According to ML-r²SCAN, Si0.72Y0.28O1.196N0.442 glass (remark: a learned potential made the glass) has a static relative permittivity of 9.2.
According to ML-r²SCAN, (B2O3)0.587(MgO)0.413 glass (remark: a learned potential made the glass) has a static relative permittivity of 5.26.
At the ML-r²SCAN level, Mo96H4 glass (2.249 g/cc) (remark: a learned potential made the glass) shows a static relative permittivity of 16.8.
According to ML-r²SCAN, Si0.46B0.32Al0.22O0.847N0.589 glass (remark: a learned potential made the glass) has a static relative permittivity of 6.02.
At the ML-r²SCAN level, amorphous Ge45Se50Te5 (remark: a learned potential made the glass) shows a static relative permittivity of 18.1.
According to ML-r²SCAN, glassy Ga42Ag37Ge21 (remark: a learned potential made the glass) has a static relative permittivity of 21.9.
At the ML-r²SCAN level, amorphous Zn65Ba35 oxide (remark: a learned potential made the glass) shows a static relative permittivity of 14.0.
According to ML-r²SCAN, (TiO2)0.702(SnO2)0.234(P2O5)0.064 glass (remark: a learned potential made the glass) has a static relative permittivity of 19.9.